1. I4/mmm TiAl3(001) on P63/mmc Ru(0001): ML-r²SCAN+rVV10 (remark: this method failed a lab check) work of separation 5.20 J m-2
2. W$_3$Nb$_2$ (I4/mmm, no. 139): ML-r²SCAN intraband plasma frequency 7.13 eV
3. NbW4Si10 (I4/mmm): ML-r²SCAN shear modulus μ 192 GPa
4. Ni$_6$GaAl$_4$Hf$_2$ (P2$_1$/m, no. 11): ML-r²SCAN intraband plasma frequency 3.44 eV
5. Sr$_2$Sc$_5$O$_9$Cl·H$_2$O (P1, no. 1): ML-HSE06 electronic contribution to the dielectric constant 3.49
6. V$_3$Ag$_2$PoS$_6$ (P-62m, no. 189): ML-HSE06 predicted bandgap 0.00 eV
7. HfHo$_2$CaO$_6$ (R3, no. 146): ML-r²SCAN (remark: without LO-TO splitting) highest-frequency Γ mode without LO–TO splitting 654 cm-1
8. Mg2IrSn (P42/mnm), (111) surface: ML-r²SCAN+rVV10 work function Φ 3.81 eV